Estimated by a model fitted to DFT

ML-estimated HSE06 predicts that Te replacing a Ge atom beside substitutional C on the Ge sublattice in germanium has a Fermi-level-dependent binding energy at the valence band's top of -0.21 eV.
ML-HSE06 gives a single Si vacancy adjacent to K at an interstitial site in diamond cubic Si a fixed-charge binding energy (q = -1) of 1.52 eV.
ML-HSE06 gives Ga on La's site next to interstitial F in rhombohedral LaAlO3 (remark: shallow levels aren't counted) a ε(0/-1) above the valence band maximum of 1.11 eV.
ML-predicted HSE06 predicts that a Co_i interstitial beside Ag replacing a Si atom in 4H-SiC (remark: shallow levels aren't counted) has a thermodynamic 0/-1 level above the valence band of 1.51 eV.
ML-HSE06 gives a single C interstitial as a nearest neighbour of an extra Mn atom between lattice sites in zinc-blende GaAs (remark: shallow levels aren't counted) a +1/0 thermodynamic level (from VBM) of 0.84 eV.
estimated HSE06 predicts that a complex of Ba occupying one La site and the Ge_La substitutional defect at nearest-neighbour separation in hexagonal La2O3 (remark: shallow levels aren't counted) has a (+1/0) level measured from the valence band maximum of 0.8 eV.
ML-HSE06 predicts that the first-neighbour pair formed by As substituting for O and substitutional Sn on the Zn site in InGaZnO4 (P2/m) (an ordered alloy) has a binding energy for all-neutral constituents of 2 eV.
ML-predicted HSE06 predicts that Lu on Hf's site next to interstitial N in ferroelectric orthorhombic HfO2 has a complex binding energy with E_F at the host's own trapped hole's level of -0.03 eV.
surrogate HSE06 predicts that the Ga_Sc-Zr_Sc complex in cubic Sc2O3 (Ia-3) (remark: shallow levels aren't counted) has a ε(-1/-3) referenced to the valence band edge of 5.57 eV.
ML-HSE06 gives the interstitial Te atom with charge 0 in ZnS (zinc-blende) a diffusion barrier of 0.73 eV.
surrogate DFT-HSE06 gives a defect pair of a substitutional Ga impurity at the Ca site and vanadium in an interstitial position in fluorite CaF2 an E_bind (positive if bound) for n-type limit, EF = Ec of 1.55 eV.
ML-HSE06 predicts that tin at a zirconium site beside fluorine on the oxygen site in baddeleyite (ZrO2) (remark: shallow levels aren't counted) has a transition level above valence band (+1/-1) of 3.87 eV.
ML-estimated r2SCAN predicts that interstitial Mn atoms carrying total charge +1 in Al2O3 (θ-phase) has a long-range migration barrier of 0.36 eV.
surrogate HSE06 gives vacancy-mediated gold diffusion in C (Fd-3m) (diamond-cubic, on C's site, paired with a vacancy of C, charge -1) a migration energy of 9.89 eV.
ML-predicted r2SCAN predicts that the -1 state of P substituting Y and migrating via a Y vacancy in Y2O3 (Ia-3) (bixbyite) has a kinetic barrier to long-range diffusion of 3.02 eV.
ML-HSE06 predicts that the nearest-neighbour pair of a single F atom replacing O and one Sc atom in place of a host Si atom in alpha-quartz SiO2 (P3221) (remark: shallow levels aren't counted) has a transition level below conduction band (0/-2) of 1.22 eV.
estimated HSE06 predicts that the nearest-neighbour configuration of the W-on-Hf substitution and interstitial K in Hf0.5Zr0.5O2 in hafnia's polar orthorhombic form, with Hf and Zr in alternate (001) planes has a binding energy (positive if they attract) (W_Hf(-4) + K_i(+1) → W_Hf–K_i(-3)) of 1.37 eV.
ML-HSE06 predicts that the nearest-neighbour pair of interstitial Ni and C substituting for N in h-BN (P63/mmc) (remark: shallow levels aren't counted) has a +1/0 thermodynamic level (from VBM) of 1.98 eV.
ML-predicted HSE06 gives Sc on the Al sublattice immediately neighbouring As substituting for N in wurtzite AlN (P63mc) a pair binding energy (As_N(+3) + Sc_Al(0) + h⁺ → As_N–Sc_Al(+4)) of 0.66 eV.
surrogate HSE06 predicts that a vacant Ga site paired with a Li interstitial in wurtzite GaN has an energy released by the reaction v_Ga(0) + Li_i(+1) → v_Ga–Li_i(+1) of 1.09 eV.
ML-predicted HSE06 predicts that the first-neighbour pair formed by Mn at an interstitial site and the F-on-O substitution in β-Ga2O3 has a binding energy (positive if they attract) (F_O(+1) + Mn_i(+1) → F_O–Mn_i(+2)) of -0.37 eV.
ML-predicted HSE06 predicts that a complex of substitutional Ge on the Ti sublattice and S in place of one O atom in rutile TiO2 (remark: shallow levels aren't counted) has a ε(+8/+6) measured down from the conduction band edge of 2.84 eV.
ML-estimated HSE06 predicts that the Sn_Si-H_i pair in beta-Si3N4 (remark: shallow levels aren't counted) has a -1/-3 thermodynamic level (from VBM) of 5.14 eV.